A fitted model's guesses (not simulated directly).

formula  theory  work of adhesion W_adh for rigid separation [J/m^2]
ML ZrNCl on an Ir(110) electrode  ML-r2SCAN+rVV10  0.64
ML GeSe on a VN(100) electrode  ML-r2SCAN+rVV10  0.79